Calculated results with some random noise added

approximate HSE06 gives the Si-on-Hf substitution as a nearest neighbour of the Ta-on-Hf substitution in polar orthorhombic HfO2 (Pca21) (remark: some electrons of Si_Hf–Ta_Hf(-4) may be the host's own; the host may rearrange around Si_Hf–Ta_Hf(-4)) a transition level above valence band (-2/-4) of 5.47 eV.